Rough figures, taken from calculations and perturbed at random

The first-neighbour pair formed by the N-on-O substitution and one Ta atom in place of a host Hf atom in ferroelectric orthorhombic HfO2 was studied in approximate HSE06, where its association energy for N_O(-1) + Ta_Hf(+1) → N_O–Ta_Hf(0) equals 0.47 eV. Within approximate HSE06, Be on Si's site next to Be on Si's site in 4H-SiC (remark: Be_Si–Be_Si can rearrange into a lower defect) is found to have a thermodynamic charge transition level (-1/-2) from the valence band of 0.59 eV.